Values estimated by a neural network for known or invented materials (not calculations):

| Compound | Space group | Functional | Shear modulus [GPa] |
|---|---|---|---|
| Sr6Au2N3Cl | P-3m1, no. 164 | ML-r2SCAN meta-GGA | 27.9 |